Estimates for ideal, clean interfaces

At the ML-estimated r²SCAN+rVV10 level, Pa-3 PtP2(100) on P21/c Ca3WO6(001) shows a work of separation of 1.9 J/m².
According to ML-estimated r²SCAN+rVV10, P63/mmc C(0001) on Cmcm YGe(001) has a work of separation of 0.57 J/m².
According to ML-estimated r²SCAN+rVV10, the DyH2(111) [Fm-3m]/TmIn3(100) [Pm-3m] interface has a work of separation of 1.52 J/m².
According to ML-estimated r²SCAN+rVV10, the NiSi2(111) [Fm-3m]/Mo(110) [Im-3m] interface has a work of separation of 3.88 J/m².
At the ML-estimated r²SCAN+rVV10 level, the Cu3Au(111) [Pm-3m]/HoTl(110) [Pm-3m] interface shows a work of separation of 2.49 J/m².
According to ML-estimated r²SCAN+rVV10, the BaSe(100) [Fm-3m]/NaI(110) [Fm-3m] interface has a work of separation of 0.31 J/m².
According to ML-estimated r²SCAN+rVV10, the Cu2SiS3(010) [Cc]/Bi2GeTe4(0001) [R-3m] interface has a work of separation of 0.26 J/m².
According to ML-estimated r²SCAN+rVV10, Fm-3m Al(111) on I4/mmm Ba3In2O6(001) (remark: this method failed a lab check: work of separation) has a work of separation of 1.47 J/m².
According to ML-estimated r²SCAN+rVV10, the Ir2Si(010) [Pnma]/RuAl(100) [Pm-3m] interface has a work of separation of 5.16 J/m².
According to ML-estimated r²SCAN+rVV10, I4/mcm TiSb2(101) on I4/mmm Ba2ZrO4(110) (remark: this method failed a lab check: work of separation) has a work of separation of 1.15 J/m².
At the ML-estimated r²SCAN+rVV10 level, the YSi(010) [Cmcm]/Ta2Se(001) [P4/nmm] interface shows a work of separation of 1.23 J/m².
At the ML-estimated r²SCAN+rVV10 level, the ZnAl2O4(111) [Fd-3m]/MoS2(0001) [R3m] interface shows a work of separation of 1.01 J/m².
At the ML-estimated r²SCAN+rVV10 level, the FePd(001) [P4/mmm]/WN(10-10) [P-6m2] interface shows a work of separation of 3.52 J/m².
According to ML-estimated r²SCAN+rVV10, I-43d Cu15Si4(110) on P42/mnm MnF2(100) (remark: this method failed a lab check: work of separation) has a work of separation of 0.68 J/m².
At the ML-estimated r²SCAN+rVV10 level, the AlF3(11-20) [R-3c]/ScAlN2(110) [Pmc21] [wurtzite (10-10)] interface shows a work of separation of 2.32 J/m².
According to ML-estimated r²SCAN+rVV10, R3m ZrCl2(0001) on F-43m InP(100) has a work of separation of 0.25 J/m².
According to ML-estimated r²SCAN+rVV10, Fd-3m PrMg2(111) on Pbcn Mo2C(101) has a work of separation of 3.42 J/m².
At the ML-estimated r²SCAN+rVV10 level, the K(110) [Im-3m]/CuAl2(211) [I4/mcm] interface shows a work of separation of 0.97 J/m².
At the ML-estimated r²SCAN+rVV10 level, the LaGa2(10-12) [P6/mmm]/PbTiO3(100) [Pm-3m] interface (remark: this method failed a lab check: work of separation) shows a work of separation of 2.08 J/m².
At the ML-estimated r²SCAN+rVV10 level, the Ni3Sn4(100) [C2/m]/NdSe(100) [Fm-3m] interface shows a work of separation of 1.95 J/m².
According to ML-estimated r²SCAN+rVV10, the MnGa(001) [P4/mmm]/MgSe2(100) [Pa-3] interface (remark: this method failed a lab check: work of separation) has a work of separation of 2.27 J/m².
At the ML-estimated r²SCAN+rVV10 level, P6/mmm MgB2(10-11) on P-3m1 MgO2H2(0001) (remark: this method failed a lab check: work of separation) shows a work of separation of 0.4 J/m².
At the ML-estimated r²SCAN+rVV10 level, Fm-3m Pt(111) on P-3m1 CaCd2Sb2(01-11) (remark: this method failed a lab check: work of separation) shows a work of separation of 2.43 J/m².
According to ML-estimated r²SCAN+rVV10, Pnma CaZrO3(010) on Pm-3m CsPbBr3(110) has a work of separation of 0.62 J/m².